Learned estimates of DFT results for possibly hypothetical materials:

We ran ML-r2SCAN+rVV10 on Co4AlSe8 (space group F-43m, no. 216) and found that its Θ_D is 234 K.